* TiN(001) on top of CaO(110) (rock salt type): ML-r2SCAN+rVV10 with HSE06 band edges φ<sub>Bn</sub> 1.4 eV